Properties predicted by machine learning

ML-r2SCAN+rVV10 run on titanium nitride (100) contact to 1L tungsten diselenide finished: unrelaxed work of separation W_sep = 0.6 J/m^2
ML-r2SCAN+rVV10 run on copper (111) contact to 1L hafnium disulfide finished: unrelaxed work of separation W_sep = 1.0 J/m^2